| formula | space group | case | functional | remark | result |
|---|---|---|---|---|---|
| Cd$_3$Rb$_2$O$_6$ | P1, #1 | - | ML-r²SCAN+rVV10 | - | estimated band gap 1.3 eV |
| Cu$_4$Mn | I4/mmm, #139 | (001) surface plane | ML-RPBE | - | DFT (RPBE) adsorption energy for H* 0.0 eV |
| Mo(110) on WSi2(001) (molybdenum disilicide structure) | - | - | ML-r²SCAN+rVV10 | this method failed a lab check | work of interfacial separation per unit area 4.7 J/m2 |
| β-Al0.5In0.25Ga1.25O3/β-In1.25Ga0.75O3 on β-Ga2O3(010) | - | - | an ML model of a dielectric-dependent hybrid + spin-orbit coupling | this method failed a lab check | electron barrier from β-Al$_{0.5}$In$_{0.25}$Ga$_{1.25}$O$_3$ into β-In$_{1.25}$Ga$_{0.75}$O$_3$ -1.2 eV |
| SmTh<sub>3</sub>Co<sub>4</sub>SnGe<sub>3</sub> | Pnma | Co–Sn exchange defect, charge: 0 | ML-DFT (r2SCAN) | - | formation energy of a close antisite pair 1.8 eV |
| Fe$_{12}$MgSr$_7$O$_{24}$Se$_2$ | R3m, #160 | (02-21) surface plane | ML-DFT (r2SCAN) | - | surface energy 1.0 J/m2 |
| Tl$_9$Gd$_2$S$_7$Br$_4$Cl$_3$ | P-1, #2 | - | ML-r²SCAN+rVV10 | - | κ$_L$ (avg., isotopically pure, 300 K, r2SCAN-BTE) 0.4 W/(m K) |
| P63mc AlN(11-20) on I-42d AgAlSe2(101) | - | - | ML-r²SCAN+rVV10 | this method failed a lab check | interface separation energy 1.0 J/m2 |
| UBiMnRbO$_7$ | Imma, #74 | temperature: 300 | ML-DFT (r2SCAN) | - | κ$_L$ (avg., isotopically pure, 300 K, r2SCAN-BTE) 1.9 W/(m K) |
| Sr$_6$Si$_3$Hg$_6$Se$_{12}$S$_5$ | Pna2$_1$, #33 | - | ML-r²SCAN+rVV10 | - | CBM effective mass 0.4 m₀ |
| TiN (001)/W-terminated W$_2$B (001) interface | - | - | ML-r²SCAN+rVV10 | this method failed a lab check | work of interfacial separation per unit area 3.2 J/m2 |
| CaBO$_3$H | P2$_1$/c, #14 | - | ML-r²SCAN, quasi-harmonic to first order | - | average linear CTE at 300 K (r2SCAN) 10 10⁻⁶/K |
| CsKSeO3 | P41 | - | ML-DFT (r2SCAN) | - | CBM effective mass 2.2 m₀ |
| a-Ga$_{28}$Ge$_{10}$S$_{62}$ | - | - | ML-r²SCAN+D3 | a learned potential made the glass | estimated E$_g$ excluding tail states 2.3 eV |
| Ga$_3$YSrO$_7$ | Cmme, #67 | Y_Ga + Ga_Y antisite pair, charge: 0 | ML-DFT (r2SCAN) | - | formation energy of a close antisite pair 2.1 eV |
| Cu$_2$GdO$_4$ | C2/c, #15 | neutral Gd vacancy defect (Vac$_{Gd}$), under gadolinium-rich conditions | ML-DFT (r2SCAN) | - | formation energy 12.3 eV |
| In$_3$Hg$_9$O$_2$ | C2/m, #12 | - | ML-DFT (r2SCAN) | - | estimated band gap 0.0 eV |
| NaZn12 | I4/mmm | (112) surface | ML-DFT (r2SCAN) | - | surface energy 0.8 J/m2 |
| interface of PbTi$_{0.5}$Sn$_{0.5}$O$_3$ with SrHfO$_3$ (substrate: CaSnO$_3$(001)) | - | - | an ML model of a dielectric-dependent hybrid + spin-orbit coupling | this method failed a lab check | hole barrier from PbSn$_{0.5}$Ti$_{0.5}$O$_3$ into SrHfO$_3$ 1.2 eV |
| HfLiRbSe$_3$ | P2$_1$/m, #11 | (10-1) surface plane | ML-r²SCAN+rVV10 | - | surface energy 0.4 J/m2 |
| Ti2AlN on SiGe(110) | - | - | ML-r²SCAN with HSE06 band edges | this method failed a lab check | n-type Schottky barrier height 0.5 eV |
| SnAgLaSe$_3$ | Cmcm, #63 | (041) surface plane, from the bulk band edges | ML-hybrid DFT (HSE06) | - | ionisation energy 5.2 eV |
| Dy3SbO7 | C2221 | at 300 K | ML-DFT (r2SCAN) | - | phonon thermal conductivity of the isotopically pure crystal 2.4 W/(m K) |
| InN (0001)A [P6$_3$mc]/BN (110) [F-43m] interface | - | - | ML-r²SCAN+rVV10 | this method failed a lab check | interface separation energy 1.5 J/m2 |
| NdCaTe2 | P4/nmm | - | ML-DFT (r2SCAN) | - | heat of formation -1.8 eV per atom |
| Pd$_4$TaTi | Amm2, #38 | (102) surface plane | an ML model of the study of adsorption in HSE06 (starting from r²SCAN+rVV10's structures) | - | ΔE$_{ads}$(CO) at the HSE06 level -1.8 eV |
| Cd$_4$Ti$_{16}$Sc$_{16}$N$_{29}$ | P-6m2, #187 | - | ML-DFT (r2SCAN) | - | unscreened plasma frequency 2.4 eV |
| SrUO2(SeO3)2 | P-1 | - | ML-DFT (r2SCAN) | - | CBM effective mass 39 m₀ |
| amorphous SiO$_2$/HfO$_2$ gate stack with 50% P–50% Sr oxide dipole layer | - | - | ML-DFT (r2SCAN) | a learned potential made the glass; this method failed a lab check; the HfO2 is largely crystalline | V$_{th}$ shift -0.69 V |
| Al3Ba on amorphous ZrO2 | - | - | ML-DFT (r2SCAN) | a learned potential made the glass | unrelaxed W$_{ad}$ 1.8 J/m2 |
| Zr (0001) [P6$_3$/mmc] deposited on CaSb$_2$O$_6$ (10-12) [P-31m] | - | - | ML-r²SCAN+rVV10 with HSE06 band edges | this method failed a lab check | n-type Schottky barrier height 0.3 eV |
| AuPt$_8$IrZn$_6$Sr$_4$ | P-3, #147 | - | ML-DFT (r2SCAN) | - | modulus of elasticity in shear 34 GPa |